{"compound": "monoclinic KGeOF₃", "space_group": "P2₁", "method": "ML-r2SCANh", "static relative permittivity": 5.99}
{"compound": "Ca2MoO5", "space_group": "P4mm", "method": "ML-r2SCAN", "static relative permittivity": 9.1}